| crystal | space group | case | method | remark | result |
|---|---|---|---|---|---|
| Cu2ZrSb3 | P-3m1 | - | ML-r2SCAN meta-GGA | - | shear modulus μ 33.1 GPa |
| Sc6Ga2O | No. 225 | - | ML-r2SCAN meta-GGA | - | α_V/3 at 300 K 12.2 ppm/°C |
| SrLaHf2CoIr | No. 8 | - | ML-r2SCAN meta-GGA | - | ΔE_f -0.33 eV per atom |
| P63/mmc CuScO2(11-22) on P63mc ZnO(10-10) | - | - | ML-r2SCAN+rVV10 | this method failed a lab check | work per unit area to separate the interface into two free surfaces 1.65 J/m² |
| Yb2Co3O8 | No. 5 | - | ML-r2SCAN+U | - | ΔE_f -2.03 eV per atom |
| Sc3Al10Tl3O24 | P-1 | - | ML-r2SCAN meta-GGA | - | ε_s 15.0 |
| Ca4NbSb3O14 | Ibam | (121) surface | ML-r2SCAN+rVV10 | - | specific surface energy 1.63 J/m² |
| Ag2PdIn2O6 | No. 12 | - | ML-r2SCAN meta-GGA | - | effective mass of electrons 0.98 m_0 |
| Ba4MgSi2N6 | Fddd | P on Si's site, in the growth that favours it most | ML-r2SCAN with HSE06 band edges | further charges may be stable | formation energy (E_F = E_g/2) -0.38 eV |
| ErPt2 on ZnO(0001) | - | - | ML-r2SCAN meta-GGA | - | interfacial energy per unit area (γ_int) -2.28 J/m² |
| a-Ta0.9Sc0.1O2.4 gate dielectric on Ge | - | - | ML-r2SCAN with hybrid band edges | a learned potential made the glass; this method failed a lab check | conduction band offset E_c(Ta0.9Sc0.1O2.4) − E_c(Ge) 1.70 eV |
| stannous selenide | No. 62 | La_i, under the most favorable growth conditions for the defect | ML-r2SCAN+rVV10 with HSE06 band edges | further charges may be stable | formation energy (E_F = E_g/2) 2.80 eV |
| BaIr2Si9(0 1 1) | No. 15 | from the bulk band edges | ML-r2SCAN meta-GGA | - | IP 4.06 eV |
| Ta5Te52Se43 glass | - | - | ML-r2SCAN meta-GGA | a learned potential made the glass | ε_s 25.9 |
| Si/SiGe (Ge content 12.5%) heterojunction on GaAs(110) | - | - | ML-HSE06+SOC | this method failed a lab check | conduction band offset E_c(Si0.875Ge0.125) − E_c(Si) 0.07 eV |
| Zr30Au5BBi18(0001) | No. 162 | - | ML-r2SCAN meta-GGA | - | specific surface energy 1.11 J/m² |
| FrCuI6 | No. 2 | - | ML-r2SCAN+rVV10 | - | effective mass of electrons 0.69 m_0 |
| YTm3N4 | No. 139 | - | ML-r2SCAN meta-GGA | without LO-TO splitting | highest phonon wavenumber at q = 0 (without LO–TO splitting) 448 cm⁻¹ |
| CsKNaInI4 | No. 62 | - | ML-r2SCAN+rVV10 | - | effective mass of electrons 0.78 m_0 |
| Fr8Pd4Br3F21 | No. 31 | - | ML-r2SCAN meta-GGA | - | effective mass of electrons 8.4 m_0 |
| Be4N2HF(1 1 0) | No. 121 | from the bulk band edges | ML-HSE06 hybrid DFT | - | IP 6.62 eV |
| Bi2NiCuP2 | No. 187 | single Cu ↔ Ni site swap, charge: 0 | ML-r2SCAN meta-GGA | - | close anti-site pair energy 0.12 eV |
| sodium manganese(III) oxide | No. 122 | - | ML-r2SCAN+U | - | compression modulus 73 GPa |
| Ti5Hf2Pd | No. 42 | - | ML-r2SCAN meta-GGA | - | predicted band gap 0.00 eV |
| Ni5AsP(0 0 1) | No. 123 | - | ML-r2SCAN meta-GGA | - | electron work function 5.26 eV |
| Ba2CuTaTe5 | C2/m | - | ML-r2SCAN meta-GGA | - | ω_p 0.95 eV |
| BiNbSr | P213 | - | ML-r2SCAN meta-GGA | without LO-TO splitting | highest phonon wavenumber at q = 0 (without LO–TO splitting) 203 cm⁻¹ |
| elemental tin | No. 227 | isolated Co impurity | ML-r2SCAN meta-GGA | - | solution enthalpy referenced to the pure solute element 2.06 eV |
| WMoTe4 | Pm | Te vacancy | ML-DD-RSH-CAM | further charges may be stable | E(+/0) - E_VBM 0.33 eV |
| In0.1875Al0.125Ga0.6875As/In0.125Ga0.875Sb on AlAs(001) | - | - | ML-HSE06+SOC | this method failed a lab check | conduction band offset E_c(In0.125Ga0.875Sb) − E_c(In0.1875Al0.125Ga0.6875As) 0.19 eV |
| Ge10Si28Te32Se30 glass | - | - | ML-r2SCAN with HSE06's shift | a learned potential made the glass; this method failed a lab check | predicted Tauc band gap 1.36 eV |
| Sb2Se3 | Pnma | Sn on Sb's site, in the growth that favours it most | ML-r2SCAN+rVV10 with HSE06 band edges | further charges may be stable | formation energy (E_F = E_g/2) 0.22 eV |